Estimates for ideal, clean interfaces

{"formula": "tetragonal CoPt (100)/hexagonal SrPd5 (0001)", "xc": "ML-r²SCAN+rVV10", "work of separation [J m⁻²]": 3.79}
{"formula": "cubic RuAl (100)/bcc Nb (100)", "xc": "ML-r²SCAN+rVV10", "work of separation [J m⁻²]": 5.91}
{"formula": "zinc-blende ZnTe (100)/rock-salt LiH (100)", "xc": "ML-r²SCAN+rVV10", "work of separation [J m⁻²]": 0.43}
{"formula": "hexagonal NdGa2 (10-12)/cubic SrHg (100)", "xc": "ML-r²SCAN+rVV10", "work of separation [J m⁻²]": 1.75}
{"formula": "orthorhombic Ag3Sn (021)/orthorhombic BaAg2 (011)", "xc": "ML-r²SCAN+rVV10", "work of separation [J m⁻²]": 1.35}
{"formula": "ferroelectric orthorhombic HfO2 (110)/orthorhombic InI (010)", "xc": "ML-r²SCAN+rVV10", "work of separation [J m⁻²]": 0.83}
{"formula": "P-3m1 Nd2O2Se(01-11) on R-3m Ba3Nb2O8(01-12)", "xc": "ML-r²SCAN+rVV10", "work of separation [J m⁻²]": 0.95}
{"formula": "tetragonal CuGaS2 (110)/cubic Bi2Sn2O7 (110)", "xc": "ML-r²SCAN+rVV10", "work of separation [J m⁻²]": 0.73}